Estimated by a model fitted to DFT

| Formula | Method | Remark | Separation work [J m⁻²] |
|---|---|---|---|
| orthorhombic CsCuO(100) with a cubic BN(100) overlayer | ML-estimated r2SCAN+rVV10 | - | 1.2 |
| cubic Ac(111) with a cubic YAg(110) overlayer | ML-estimated r2SCAN+rVV10 | - | 1.7 |
| P4/mmm PdHg(110) on Fm-3m ThSe(100) | ML-estimated r2SCAN+rVV10 | - | 1.6 |
| hexagonal Nb5N6(0001) with a cubic Pb(111) overlayer | ML-estimated r2SCAN+rVV10 | - | 1.6 |
| cubic FeRh(110) with a hexagonal NbN(10-10) overlayer | ML-estimated r2SCAN+rVV10 | - | 3.2 |
| Fd-3m LaRh2(100) on Fm-3m YB12(100) | ML-estimated r2SCAN+rVV10 | - | 3.6 |
| cubic ScAl3(111) with a cubic FeNi3(111) overlayer | ML-estimated r2SCAN+rVV10 | - | 3.8 |
| cubic MgRh2O4(111) with a hexagonal TaS2(0001) overlayer | ML-estimated r2SCAN+rVV10 | this method failed a lab check: work of separation | 1.5 |
| tetragonal Pt2Si(112) with a cubic PrPt2(100) overlayer | ML-estimated r2SCAN+rVV10 | - | 3.4 |
| hexagonal GaN(11-20) with a cubic LaMg3(100) overlayer | ML-estimated r2SCAN+rVV10 | this method failed a lab check: work of separation | 2.6 |
| tetragonal Hf3Ge2(110) with a cubic Ag(111) overlayer | ML-estimated r2SCAN+rVV10 | - | 2.7 |
| rhombohedral Ba3Nb2O8(01-12) with an orthorhombic LaRhO3(001) overlayer | ML-estimated r2SCAN+rVV10 | - | 1.4 |